However they are worded, all statements below give machine-learned estimates of the named method's results, not calculations or measurements. Some random noise has been added.

What does ML-r²SCAN give for the relaxed adhesion energy (work per area to split the interface, minimized over which surface keeps the impurity) of N-terminated ditantalum nitride (-12-11) coated with niobium(110), with 1/4 ML of fluorine at the boundary (remark: not checked against measurements)? 2.70 J/m2.
The value we adopt for the ML-r²SCAN relaxed interfacial work of separation of the calcium(111)/Al-terminated Ti<sub>2</sub>AlC(0001) interface after the addition of an amount of phosphorus equivalent to 0.86 ML (remark: not checked against measurements) is 1.5 J/m2.
The ML-r²SCAN functional places the work of separation after relaxation for the interface between CuZn(110) and zirconium nitride (001) containing fluorine at an areal density of 8.5 nm^-2 (remark: not checked against measurements) at 0.4 J/m2.
With ML-r²SCAN, the relaxed work of separation (cost per unit area of detaching the film, with the impurity on the more favourable face) for an overlayer of titanium aluminide (101) on TaN-terminated ditantalum nitride (11-21) with 1.3e15 atoms/cm² of fluorine at the buried interface (remark: not checked against measurements) is about 0.71 J/m2.
For silver(111) bonded to cobalt disilicide (111) with 0.25 ML of nitrogen in between (remark: this method has passed no lab check, and failed one on pairs that react), the relaxed work of separation expected from ML-r2SCAN+rVV10 is 1.6 J/m2.
Method: ML-r²SCAN; property: work of separation (relaxed separated slabs minus the joined interface, per unit area, with the impurity on its preferred side); structure: an interface holding oxygen at an areal density of 5.1 nm^-2 between iridium(111) and gallium nitride (10-10) (remark: not checked against measurements); value: about 0.83 J/m2.
For the tungsten(110)/lanthanum scandate (100) boundary decorated with sulfur at a dose of 1.1e15 cm^-2 (remark: this method failed a lab check: a work of adhesion's change between two substrates), the separation energy per unit area (after relaxation, impurity kept on the side that minimizes the energy) expected from ML-r2SCAN+rVV10 is 0.7 J/m2.
Result for a film of tantalum(110) on molybdenum disilicide (001) with 0.42 ML of fluorine at the interface (remark: this method has passed no lab check, and failed one on pairs that react), ML-r2SCAN+rVV10 level, relaxed adhesion energy (work per area to split the interface, minimized over which surface keeps the impurity): 1.76 J/m2.
ML-r2SCAN+rVV10 puts the relaxed work of separation (impurity left on the energetically preferred surface) for an overlayer of gold(111) on zinc blende-type silicon carbide (110) with 11.7 hydrogen atoms per square nanometre at the buried interface (remark: this method failed its lab check) at 0.1 J/m2.
This section concerns zirconium nitride (001) covered first with sulfur at a coverage of 0.58 ML and then with tin(100) (remark: this method has passed no lab check, and failed one on pairs that react), whose relaxed work of adhesion in ML-r2SCAN+rVV10 is 1.10 J/m2.
The separation energy per unit area (after relaxation, impurity kept on the side that minimizes the energy) obtained with ML-r²SCAN for an interface holding an amount of titanium equivalent to 0.10 ML between cobalt(0001) and lanthanum oxyorthosilicate (100) (remark: not checked against measurements) is 1.64 J/m2.
